Surrogate-model predictions

Crystal, Functional, Remark, W_sep [J/m²]
La(111) on Si-ended La2SiO5(010) (X1 oxyorthosilicate structure), ML-estimated r2SCAN+rVV10, this method failed a lab check: a work of adhesion's change between two substrates, 1.14